Estimates for ideal, clean interfaces

Within ML-predicted r2SCAN+rVV10, P-4m2 Ga2AsP(112) [zincblende (110)] on Fd-3m MgSc2S4(110) is found to have a work of separation W_sep of 0.7 J/m².